TiN(110)/single-layer WSi2N4 contact
functional: ML-r²SCAN+rVV10 with HSE06 band edges
remark: this method failed a lab check
Schottky barrier height for electrons: 0.11 eV

Zn24GeSi7O32H16 [Cm]
functional: ML-r²SCAN+U
bulk modulus B0: 68 GPa

film of MnF2(110) on InN(10-10)
functional: ML-r²SCAN+rVV10
remark: this method failed a lab check
work of separation: 1.25 J/m2

Ni2CdO6Se [P-1]
functional: ML-r2SCAN meta-GGA
mh: 6.2 m0

C12H32In2O22 [P-1]
functional: ML-r²SCAN+rVV10
enthalpy of formation: -0.92 eV per atom

NaCd2AlTe4 [Pmn21], (010) surface
functional: ML-r²SCAN+rVV10
surface energy: 0.27 J/m2

Mo [Im-3m], dilute Ti solute
functional: ML-r2SCAN meta-GGA
solution energy referenced to the solute's elemental chemical potential: -0.98 eV

Ga2AsP(001) with a TaB2 overlayer
functional: ML-r²SCAN with HSE06 band edges
remark: this method failed a lab check
Schottky barrier height for electrons: 0.95 eV

AlGa3As4 [P-43m], As vacancy
functional: ML-HSE06 hybrid DFT
remark: further charges may be stable
trap level Et − Ev (+1/0): 0.89 eV

film of BiNbO4(010) on Sr2PdO3(001)
functional: ML-r²SCAN+rVV10
remark: this method failed a lab check
work of separation: 0.94 J/m2

glassy W-Zr-Ni-B (14 at.% Zr, 11 at.% Ni and 3 at.% B, balance W)
functional: ML-r2SCAN meta-GGA
remark: a learned potential made the glass; the modulus is about 15% above a fully relaxed glass's
elastic modulus (E): 176 GPa

KAgSb2Ir2 [P4/nmm], Va_Sb migration, path: the easiest
functional: ML-r²SCAN+rVV10 on a learned potential's paths
diffusion barrier: 1.44 eV

TiZn16Te15As8P24 [P1], (110) surface
functional: ML-r2SCAN meta-GGA
surface energy: 0.48 J/m2

TlCuO [Pnma]
functional: ML-HSE06 hybrid DFT
enthalpy of formation: -0.51 eV per atom

K4Na6Bi5Au5 [Pc]
functional: ML-r²SCAN+rVV10
conduction-band effective mass: 0.31 m0

ZnSnNb2O8 [C2/c], (001) surface, from the bulk band edges
functional: ML-HSE06 hybrid DFT
ionization potential: 8.56 eV

GeMo2O6(101) surface [P42/mnm]
functional: ML-r2SCAN meta-GGA
electron work function: 4.85 eV

NbCuAg3Ge8Mo3 [P21/m]
functional: ML-r2SCAN meta-GGA
predicted electronic band gap: 0.00 eV

MoCaSr2O6 [Pmmn]
functional: ML-r2SCAN meta-GGA
modulus of rigidity: 57 GPa

CuZn(OH)4 [P-1], (101) surface
functional: ML-r²SCAN+U+rVV10
surface energy: 0.51 J/m2

HfO2–Ta3Rh interface, interfacial oxygen 4.5 nm⁻²
functional: ML-r2SCAN meta-GGA
remark: a learned potential made the glass; this method failed a lab check
effective gate work function φm,eff: 4.04 eV

Ga2Cd3Al12MgSr [Cmmm]
functional: ML-r2SCAN meta-GGA
enthalpy of formation: -0.01 eV per atom

ScY4GeS4(001) surface [I4/m]
functional: ML-r2SCAN meta-GGA
electron work function: 2.63 eV

Mg2SrAsP [P-3m1], native Mg interstitial (Mg_i), defect formation energy minimized over growth conditions
functional: ML-r²SCAN+rVV10 with HSE06 band edges
remark: further charges may be stable
ΔHf (EF = E_VBM + Eg/2): 0.62 eV

NbNa2I4Cl2 [P21]
functional: ML-r²SCAN+rVV10
mh: 8.2 m0

HfLu2CaSe6 [C2], T/K = 300
functional: ML-r2SCAN meta-GGA
isotopically pure κph: 2.82 W/(m·K)

CuIn4Li3Te8 [Cccm]
functional: ML-HSE06 hybrid DFT
predicted electronic band gap: 1.58 eV

a-SiO2/a-HfO2 interface with W–Ho oxide interlayer (cation ratio 75:25)
functional: ML-r2SCAN meta-GGA
remark: a learned potential made the glass; this method failed a lab check; the HfO2 is largely crystalline
Vth shift: -0.181 V

Ag36Tl7Te22 [Fm-3m], Ag–Tl antisite pair, charge: 0
functional: ML-r²SCAN+rVV10
site-exchange energy for two neighboring atoms: 1.24 eV

Ge(111) with a PdSn overlayer
functional: ML-r²SCAN with HSE06 band edges
remark: this method failed a lab check
Schottky barrier height for electrons: 0.66 eV

amorphous Nb64Ti17Zr10Hf9 oxide
functional: ML-r²SCAN+rVV10
remark: a learned potential made the glass
per-atom formation energy: -3.07 eV per atom

amorphous In64Cr28Al8 at 2.583 g/cm³
functional: ML-r2SCAN meta-GGA
remark: a learned potential made the glass
static dielectric constant ε0: 20.4